Surrogate-model predictions

We ran ML-HSE06 on the H_i–Mg_Cd pair in zincblende CdTe (F-43m, #216) (remark: shallow levels aren't counted) and found that its (+/−) transition level above the valence band is 1.36 eV. We ran surrogate HSE06 on the In_Al–C_O pair in α-Al2O3 (remark: shallow levels aren't counted) and found that its (−/2−) double acceptor level above the valence band is 5.1 eV.